Values estimated by a neural network for materials that may not exist (not calculations).

an ML model of a dielectric-dependent hybrid + SOC run on LaScₓLu₁₋ₓO₃ (x = 0.75)/SrₓPb₁₋ₓZrO₃ (x = 0.5) interface grown on PbHfO₃(001) (remark: this method failed a lab check) finished: conduction band offset of the second layer with respect to the first layer = -1.24 eV
an ML model of a dielectric-dependent hybrid + SOC run on BaTiO₃/PbTiO₃ interface grown on SrZr₀.₅Ti₀.₅O₃(001) (remark: this method failed a lab check) finished: conduction band offset of the second layer with respect to the first layer = 0.06 eV
an ML model of a dielectric-dependent hybrid + SOC run on BaHf0.5Ti0.5O3/CaSnO3 on GdScO3(001) (remark: this method failed a lab check) finished: conduction band offset of the second layer with respect to the first layer = -0.07 eV
an ML model of a dielectric-dependent hybrid + SOC run on interface of BiAl0.75Sc0.25O3 with AgTaO3 on a (001) LaAlO3 substrate (remark: this method failed a lab check) finished: conduction band offset of the second layer with respect to the first layer = -0.25 eV
an ML model of a dielectric-dependent hybrid + SOC run on SrZrO3/CaZr0.5Sn0.5O3 on SrSn0.75Ti0.25O3(001) (remark: this method failed a lab check) finished: conduction band offset of the second layer with respect to the first layer = 0.59 eV
an ML model of a dielectric-dependent hybrid + SOC run on β-(AlₓGa₁₋ₓ)₂O₃ (x = 0.375)/β-Al₁.₂₅In₀.₅Ga₀.₂₅O₃ interface grown on β-Al₀.₇₅Ga₁.₂₅O₃(2̄01) (remark: this method failed a lab check) finished: conduction band offset of the second layer with respect to the first layer = -0.05 eV
an ML model of a dielectric-dependent hybrid + SOC run on β-(AlₓGa₁₋ₓ)₂O₃ (x = 0.375)/β-(AlₓGa₁₋ₓ)₂O₃ (x = 0.75) interface grown on β-Al₁.₅In₀.₂₅Ga₀.₂₅O₃(010) (remark: this method failed a lab check) finished: conduction band offset of the second layer with respect to the first layer = 0.73 eV
an ML model of a dielectric-dependent hybrid + SOC run on PbTiO₃/BaTiO₃ interface grown on SrTiO₃(001) (remark: this method failed a lab check) finished: conduction band offset of the second layer with respect to the first layer = -0.05 eV
an ML model of a dielectric-dependent hybrid + SOC run on β-Al0.5Ga1.5O3/β-Al1.25In0.25Ga0.5O3 on β-Al1.25In0.25Ga0.5O3(001) (remark: this method failed a lab check) finished: conduction band offset of the second layer with respect to the first layer = 0.25 eV
an ML model of a dielectric-dependent hybrid + SOC run on SrHfₓSn₁₋ₓO₃ (x = 0.75)/PbHfO₃ interface grown on KNbO₃(001) (remark: this method failed a lab check) finished: conduction band offset of the second layer with respect to the first layer = -2.34 eV
an ML model of a dielectric-dependent hybrid + SOC run on β-Al₁.₂₅In₀.₅Ga₀.₂₅O₃/β-(AlₓGa₁₋ₓ)₂O₃ (x = 0.625) interface grown on β-Al₀.₅Ga₁.₅O₃(010) (remark: this method failed a lab check) finished: conduction band offset of the second layer with respect to the first layer = 0.99 eV
an ML model of a dielectric-dependent hybrid + SOC run on NaSbO₃/CaHfₓSn₁₋ₓO₃ (x = 0.25) interface grown on AgNbO₃(001) (remark: this method failed a lab check) finished: conduction band offset of the second layer with respect to the first layer = 2.62 eV
an ML model of a dielectric-dependent hybrid + SOC run on PbHfₓSn₁₋ₓO₃ (x = 0.25)/LaYO₃ interface grown on PrScO₃(001) (remark: this method failed a lab check) finished: conduction band offset of the second layer with respect to the first layer = 3.03 eV
an ML model of a dielectric-dependent hybrid + SOC run on BaₓPb₁₋ₓZrO₃ (x = 0.5)/PbZrₓTi₁₋ₓO₃ (x = 0.5) interface grown on LSAT(001) (remark: this method failed a lab check) finished: conduction band offset of the second layer with respect to the first layer = -0.53 eV
an ML model of a dielectric-dependent hybrid + SOC run on BaHfₓTi₁₋ₓO₃ (x = 0.5)/CaTiO₃ interface grown on SrHf₀.₅Sn₀.₅O₃(001) (remark: this method failed a lab check) finished: conduction band offset of the second layer with respect to the first layer = -0.46 eV
an ML model of a dielectric-dependent hybrid + SOC run on BiScO₃/LaGaₓIn₁₋ₓO₃ (x = 0.5) interface grown on K₀.₅Ag₀.₅TaO₃(001) (remark: this method failed a lab check) finished: conduction band offset of the second layer with respect to the first layer = 0.89 eV